Surrogate-model predictions.

With ML-r²SCAN with HSE06 band edges, we obtain for Lu on O-terminated diamond(001) (remark: this method failed a lab check) an electron Schottky barrier of 3.7 eV. Calculations on the (100) facet of orthorhombic ordered Hf1.25Zr1.75N4 (Amm2, no. 38) with ML-DFT (r2SCAN) yield a VBM depth below vacuum of 5.3 eV.